Surrogate-model predictions

At the ML-HSE06 level, the nearest-neighbour pair of a single Sb atom replacing Si and a single Si atom replacing C in 4H-SiC shows a binding energy, neutral complex from neutral partners of 0.16 eV. At the surrogate HSE06 level, the Mo_Ti substitutional defect directly beside N substituting for O in rutile TiO2 shows a binding energy (positive if they attract) (Mo_Ti(+1) + N_O(-1) → Mo_Ti–N_O(0)) of 0.23 eV. According to ML-estimated HSE06, H at an interstitial site with the O_i defect as its nearest neighbour in θ-Al2O3 has an energy lowering upon pairing, H_i(+1) + O_i(+1) → H_i–O_i(+2) of -0.47 eV. At the ML-DFT-HSE06 level, an interstitial vanadium atom complexed with a vacancy on the oxygen sublattice in baddeleyite-type hafnium(IV) oxide (remark: shallow levels aren't counted) shows an E(2+/1+) - E_VBM of 3.41 eV. At the ML-estimated HSE06 level, N at an interstitial site as a nearest neighbour of In on the La sublattice in rhombohedral LaAlO3 (remark: shallow levels aren't counted) shows an energy of the +2/+1 transition above the valence band top of 1.59 eV. At the ML-estimated HSE06 level, one Sr atom in place of a host Hf atom and Al occupying one Zr site side by side in HfZrO4 (Pc) (an ordered alloy) (remark: shallow levels aren't counted) shows a ε(0/-1) referenced to the valence band edge of 1.06 eV. At the surrogate HSE06 level, substitutional Cu on the Ge site and the C-on-Ge substitution on neighbouring sites in rutile GeO2 (remark: shallow levels aren't counted) shows a thermodynamic charge transition level (-2/-3) from the valence band of 2.37 eV. According to ML-HSE06, a nearest-neighbor pair of Mo replacing an In atom and Ca at an In site in bixbyite In2O3 (Ia-3) has a binding energy of the complex formed via Ca_In(-1) + Mo_In(+2) → Ca_In–Mo_In(+1) of 0.97 eV. At the surrogate HSE06 level, a nearest-neighbor pair of Sc substituting for Zr and Fe in place of one Zr atom in monoclinic ZrO2 shows an energy lowering upon pairing, Fe_Zr(+1) + Sc_Zr(-1) → Fe_Zr–Sc_Zr(0) of 0.32 eV. According to estimated HSE06, substitutional Be on the Sn sublattice next to a Be_Sn substitution in rutile SnO2 (remark: shallow levels aren't counted) has a E(-1/-2) − E_VBM of 1.68 eV. According to surrogate HSE06, Ca on Ga's site next to interstitial Na in β-Ga2O3 has a neutral complex dissociation energy of 4 eV. According to estimated HSE06, interstitial Sn diffusion in LiTaO3 (R3c) (rhombohedral, charge 0) has an activation energy for migration of 0.87 eV.